Estimates, from a fitted model

Columns: ML-estimated melting temperature [K]; ML-estimated highest optical phonon frequency [cm⁻¹]; ML-estimated thermal conductivity [W/(cm K)]; ML-estimated formation enthalpy [eV per atom]
EuNa2CsBr5 = 895 180 0.0064 -2.1
cesium arsenic bromide (Cs3As2Br9) (P-3m1, No. 164) = 869 240 0.0036 -1.2
ZrNa2Cs2Te4 = 1060 240 0.0055 -1.2
SSb2 = 832 250 0.014 -0.18
Co5Tb2Cl21 (P-1, No. 2) = 604 360 0.010 -1.4
S5Ta3 = 1749 430 0.045 -1.2
V4NdP12 = 1597 490 0.050 -0.66
Bi2Sc3S2 = 1539 340 0.075 -1.5
RbZr2N3 = 2066 700 0.072 -1.5
In3Pt2 = 1377 170 0.55 -0.56
P63/mmc TaAl2 = 1974 440 0.20 -0.28
HSSi = 517 2100 0.061 -0.39
Ni2FeSb = 1304 210 0.17 -0.17
Ga2CaKSbF14 = 879 700 0.017 -3.0
Mg2FeCl4Br3 = 707 390 0.017 -1.6
YPd2 = 1781 230 0.24 -0.8
EuNi = 1068 160 0.15 -0.21
HfK2I6 = 942 190 0.0055 -1.4
HgRb4Br6 = 730 160 0.0045 -1.6
lithium tetrafluoroaluminate (LiAlF4) = 985 690 0.070 -3.7
B0.95Au0.05F3 = 337 1300 0.034 -2.9
ZnMnSi = 1227 370 0.11 -0.21
Pt8V = 1785 200 0.30 -0.16
Co3I = 1280 280 0.10 -0.02
Zr2N = 2592 520 0.28 -1.4
praseodymium borate (PrBO3) = 1829 1300 0.027 -3.4
Na3PrC6Cl12 = 518 1100 0.011 -1.0
Fe8Pr26Si9 = 1147 250 0.011 -0.42
Pnma NdGdO3 = 2459 600 0.021 -3.8
LaK3Br6 = 895 180 0.0071 -2.1
LiAl(SbSe3)2 = 862 390 0.0075 -0.61
Cs2SiBr6 = 751 380 0.0044 -1.5